Machine-learning estimates, not calculations

Calculations on the Cr(110)/AlN(11−20) interface with estimated r²SCAN+rVV10 (remark: this method failed its lab check) yield a work of separation of 2.6 J/m².